A machine-learned model estimated all of the following values to approximate the stated functional; they are not calculations or measurements. Some random noise has been added.

Density functional theory with ML-HSE06 puts the defect-pair binding energy for a pair of adjacent defects in wurtzite BeO comprising one C atom in place of a host Be atom and the Mg-on-Be substitution (remark: all defects neutral) at 1.1 eV.
The ML-HSE06 total binding energy (energy released on assembling the neutral cluster from isolated neutral defects) for a dopant-vacancy complex of composition Al2Si2V in Ge is 0.6 eV.
With the ML-r2SCAN functional, the segregation energy (dopant energy at the best interface site minus that inside the semiconductor) for Sb on a host lattice site at the amorphous Y0.8Ta0.2O1.7/SiGe3(001) interface (remark: an idealized interface; a learned potential made the glass) works out to -0.3 eV.
In ML-HSE06, the interstitial detachment energy (cost of moving the added interstitial far from the cluster, all species neutral) associated with Ge containing interstitial Nb attached to the S4V cluster is 2.6 eV.
System: Al3Sc(111) bonded to AlF3(01-12) (rhombohedral trifluoride structure) with C at an areal density of 9.0 nm^-2 in between (remark: not checked against measurements); functional: ML-r2SCAN; work of separation: about 0.9 J/m2.
Density functional theory with ML-r2SCAN puts the segregation energy (energy change on moving the dopant from inside the semiconductor to its most stable interface site) for an interface between RhBi and Si(001) containing the P-on-Si substitution (remark: an idealized interface) at about -0.9 eV.
